Predictions of a model fitted to DFT for real and hypothetical materials (not simulated directly).

We ran ML-r2SCAN on KNa2Hg2F7 (space group I4/mmm) and found that its E_coh with spin-orbit coupling is 3.1 eV/atom.

We ran ML-r2SCAN on Ca2Au8Al (space group Immm) and found that its E_coh with spin-orbit coupling is 3.8 eV/atom.

We ran ML-r2SCAN on BiTiSbO6 (space group P312) and found that its E_coh with spin-orbit coupling is 4.9 eV/atom.

When Y6Zn2Fe3AuN3 (space group P4/mmm) is calculated with ML-r2SCAN, the E_coh with spin-orbit coupling is 4.8 eV/atom.

When Ca2Rh4AuSc3 (space group P3m1) is calculated with ML-r2SCAN, the E_coh with spin-orbit coupling is 4.8 eV/atom.

When CaNi6Sn4 (space group P-6m2) is calculated with ML-r2SCAN, the E_coh with spin-orbit coupling is 4.0 eV/atom.

We ran ML-r2SCAN on MnCrIn4Sn12 (space group C2) and found that its E_coh with spin-orbit coupling is 2.8 eV/atom.

When Sc2Ni3 (space group Cmcm) is calculated with ML-r2SCAN, the E_coh with spin-orbit coupling is 4.8 eV/atom.

We ran ML-r2SCAN+rVV10 on Tl2Sn3Br8 (space group C2/m) and found that its E_coh with spin-orbit coupling is 2.6 eV/atom.

When AgV2O6 (space group C2/c) is calculated with ML-r2SCAN, the E_coh with spin-orbit coupling is 5.2 eV/atom.

When Ca2AuZr4Si3 (space group P3m1) is calculated with ML-r2SCAN, the E_coh with spin-orbit coupling is 5.1 eV/atom.

We ran ML-r2SCAN on Li3Y2AcTe6 (space group C2/m) and found that its E_coh with spin-orbit coupling is 3.9 eV/atom.

When Ca2FeCuN (space group P4/mmm) is calculated with ML-r2SCAN, the E_coh with spin-orbit coupling is 3.9 eV/atom.

When ZrAuPd2 (space group P1) is calculated with ML-r2SCAN, the E_coh with spin-orbit coupling is 5.1 eV/atom.

When KAlBiH (space group P3m1) is calculated with ML-r2SCAN+rVV10, the E_coh with spin-orbit coupling is 2.6 eV/atom.

When PtMgTe (space group Pca2_1) is calculated with ML-r2SCAN+rVV10, the E_coh with spin-orbit coupling is 3.8 eV/atom.

When Hf2MoIn (space group P4/mmm) is calculated with ML-r2SCAN, the E_coh with spin-orbit coupling is 5.2 eV/atom.

We ran ML-r2SCAN on La5InCoCSe2 (space group P1) and found that its E_coh with spin-orbit coupling is 4.9 eV/atom.

When Cs2KInAs2 (space group Ibam) is calculated with ML-r2SCAN+rVV10, the E_coh with spin-orbit coupling is 2.5 eV/atom.

We ran ML-r2SCAN+rVV10 on C9H14V2O4Pd (space group Pmm2) and found that its E_coh with spin-orbit coupling is 4.8 eV/atom.

We ran ML-r2SCAN on SrAgAu3 (space group Cmcm) and found that its E_coh with spin-orbit coupling is 3.6 eV/atom.

When SrPtAg2 (space group P2_1/m) is calculated with ML-r2SCAN, the E_coh with spin-orbit coupling is 3.5 eV/atom.

When MgNi4Sn (space group F-43m) is calculated with ML-r2SCAN, the E_coh with spin-orbit coupling is 4.0 eV/atom.

When Y2Al7Tl7Pb7SeF46 (space group P-1) is calculated with ML-r2SCAN, the E_coh with spin-orbit coupling is 4.4 eV/atom.

When ordered Nb0.5Ta1.5GeC (space group P3m1) is calculated with ML-r2SCAN, the E_coh with spin-orbit coupling is 7.0 eV/atom.

We ran ML-r2SCAN on HfZrCu2 (space group Amm2) and found that its E_coh with spin-orbit coupling is 5.0 eV/atom.

When YbPdCu (space group Pnma) is calculated with ML-r2SCAN, the E_coh with spin-orbit coupling is 4.0 eV/atom.

We ran ML-r2SCAN+rVV10 on Rb2NaAlSb2 (space group Ibam) and found that its E_coh with spin-orbit coupling is 2.6 eV/atom.

We ran ML-r2SCAN on Fe4Cu3P24Pt2 (space group C2/m) and found that its E_coh with spin-orbit coupling is 4.0 eV/atom.

When ordered LaRh2Sn0.5Ge1.5 (space group P-4m2) is calculated with ML-r2SCAN, the E_coh with spin-orbit coupling is 5.2 eV/atom.

We ran ML-r2SCAN on ZrTi2NiIr2Ga3 (space group Amm2) and found that its E_coh with spin-orbit coupling is 5.3 eV/atom.

When Ca3Mg2Pt3Ag (space group Amm2) is calculated with ML-r2SCAN, the E_coh with spin-orbit coupling is 3.9 eV/atom.